Machine-learning estimates, not calculations

At the ML-estimated r²SCAN+rVV10 level, monoclinic Nb₂Se (001)/tetragonal ZrGeO₄ (001) (remark: this method failed a lab check: work of separation) shows a work of separation of 1.02 J/m². According to ML-estimated r²SCAN+rVV10, Fd-3m HfW2(111) on R-3m NaRhO2(0001) (remark: this method failed a lab check: work of separation) has a work of separation of 1.83 J/m². According to ML-estimated r²SCAN+rVV10, Cu₃Au (111) in contact with ZrN (001) (remark: this method has passed no lab check, and failed one on pairs that react) has a work of separation of 2.3 J/m². At the ML-estimated r²SCAN+rVV10 level, Pt₃Sn (111) in contact with SrO (110) (remark: this method failed a lab check: a work of adhesion's change between two substrates) shows a work of separation of 1.61 J/m². At the ML-estimated r²SCAN+rVV10 level, cubic TbZn (110)/rhombohedral B₆As (101̄1) (remark: this method failed a lab check: work of separation) shows a work of separation of 3.02 J/m². According to ML-estimated r²SCAN+rVV10, Fm-3m CdF2(110) on I41/a BaWO4(001) has a work of separation of 0.79 J/m². At the ML-estimated r²SCAN+rVV10 level, cubic LiI (100)/cubic SrO (100) shows a work of separation of 0.44 J/m². At the ML-estimated r²SCAN+rVV10 level, Ce(001) on NaTaO3(001) (orthorhombic perovskite structure) (remark: this method failed a lab check: a work of adhesion's change between two substrates) shows a work of separation of 1.73 J/m². At the ML-estimated r²SCAN+rVV10 level, Zn(0001) on Ta2O5(111) (B-type pentoxide structure) (remark: this method failed a lab check: a work of adhesion's change between two substrates) shows a work of separation of 0.41 J/m². According to ML-estimated r²SCAN+rVV10, P2/c ScNbO4(110) on Pnma Ba3GeO(010) has a work of separation of 1.45 J/m². According to ML-estimated r²SCAN+rVV10, orthorhombic BaAu₂P₄ (001)/rhombohedral RbTmO₂ (101̄1) has a work of separation of 0.61 J/m². According to ML-estimated r²SCAN+rVV10, cubic ScAl₃ (110)/orthorhombic InGaN₂ (100) [wurtzite (11-20)] (remark: this method failed a lab check: work of separation) has a work of separation of 2.41 J/m². At the ML-estimated r²SCAN+rVV10 level, hexagonal NbSi₂ (101̄0)/cubic Sc₃InN (100) shows a work of separation of 2.85 J/m². At the ML-estimated r²SCAN+rVV10 level, cubic TiIr₃ (100)/rhombohedral MoS₂ (0001) (remark: this method failed a lab check: work of separation) shows a work of separation of 2.05 J/m². At the ML-estimated r²SCAN+rVV10 level, Pnma HfSi(110) on Fd-3m YIr2(100) shows a work of separation of 3.87 J/m². According to ML-estimated r²SCAN+rVV10, tetragonal NbPd₃ (112)/orthorhombic Ta₃N₅ (001) (remark: this method failed a lab check: work of separation) has a work of separation of 2.52 J/m². According to ML-estimated r²SCAN+rVV10, Im-3m Mo(100) on Fd-3m LaRu2(111) has a work of separation of 3.56 J/m². According to ML-estimated r²SCAN+rVV10, P-3m1 Ag2F(10-10) on I4/mmm Gd2BiO2(001) has a work of separation of 3.23 J/m². At the ML-estimated r²SCAN+rVV10 level, hexagonal Pt₂Si₃ (0001)/cubic TiW (111) [bcc (111)] shows a work of separation of 4.89 J/m². According to ML-estimated r²SCAN+rVV10, tetragonal Mo₂N (100)/hexagonal Co (0001) has a work of separation of 3.82 J/m². At the ML-estimated r²SCAN+rVV10 level, cubic AcH₂ (111)/cubic Fe₃Si (111) shows a work of separation of 2.68 J/m². According to ML-estimated r²SCAN+rVV10, Fm-3m LiI(100) on P-3m1 La2O2Se(0001) has a work of separation of 0.5 J/m². At the ML-estimated r²SCAN+rVV10 level, hexagonal WN (0001)/cubic Ag (111) shows a work of separation of 3.53 J/m². At the ML-estimated r²SCAN+rVV10 level, orthorhombic TiSi (210)/hexagonal BaAgSb (101̄0) (remark: this method failed a lab check: work of separation) shows a work of separation of 1.04 J/m².